Machine-learning estimates, not calculations

Compound & Theory & Remark & Interfacial work of separation [J/m^2] \\
\hline
P4/mmm FePt(001) on I41/a AgTcO4(001) & ML-r²SCAN+rVV10 & this method failed a lab check: work of separation & 2.22 \\
RbAu(110) grown on CuGaSe$_{2}$(101) & ML-r²SCAN+rVV10 & - & 0.58 \\
Pb(001) on a Li-terminated LiAlO$_{2}$(101) (γ-LiAlO2 type) substrate & ML-r²SCAN+rVV10 & this method failed a lab check: a work of adhesion's change between two substrates & 0.35 \\
Si$_{3}$Ge(112) [diamond structure (110)] grown on ZnSnF$_{6}$(01$\bar{1}$2) & ML-r²SCAN+rVV10 & - & 0.93 \\
Sr$_{2}$NI(0001) grown on ZnSe(110) & ML-r²SCAN+rVV10 & - & 0.19 \\
Pt$_{2}$Si(112) grown on NdSe(100) & ML-r²SCAN+rVV10 & - & 2.09 \\
P63/mmc Tl(10-11) on P63/mmc Ru(0001) & ML-r²SCAN+rVV10 & - & 2.33 \\
Fm-3m Al(111) on P63mc MoN(10-11) & ML-r²SCAN+rVV10 & - & 3.09 \\